Formula, Theory, Remark, Valence-band edge of the first layer above that of the second layer [eV]
Si0.5625Ge0.4375/Si0.65625Ge0.25Sn0.09375 on GaAs(001), ML-HSE06+SOC, this method failed a lab check, 0.01
"interface of GaAs₁₋ₓSbₓ (x = 0.5) with InₓAl₁₋ₓAs (x = 0.6875), strained to Al₀.₁₂₅Ga₀.₈₇₅P (001)", ML-HSE06+SOC, this method failed a lab check, 0.61
"interface of InₓGa₁₋ₓAs (x = 0.0625) with InₓAl₁₋ₓAs (x = 0.1875), strained to Zn₀.₁₂₅Cd₀.₈₇₅Se (001)", ML-HSE06+SOC, this method failed a lab check, 0.49
"interface of MgₓZn₁₋ₓO (x = 0.125) with InₓAl₁₋ₓN (x = 0.125), strained to GaN (101̄0)", ML-HSE06+SOC, this method failed a lab check, 0.40
In0.8125Ga0.1875As0.875P0.125/Zn0.8125Cd0.1875S0.5625Te0.4375 on GaAs(001), ML-HSE06+SOC, this method failed a lab check, 0.58
Al0.5625Ga0.4375As0.5P0.5/MgS on ZnSe0.8125Te0.1875(001), ML-HSE06+SOC, this method failed a lab check, 2.24
"interface of In₀.₂₅Ga₀.₇₅As₀.₈₇₅Sb₀.₁₂₅ with InAs₁₋ₓPₓ (x = 0.9375), strained to InP (001)", ML-HSE06+SOC, this method failed a lab check, 0.57
"interface of Ge with AlₓGa₁₋ₓAs (x = 0.5625), strained to GaAs (001)", ML-HSE06+SOC, this method failed a lab check, 0.94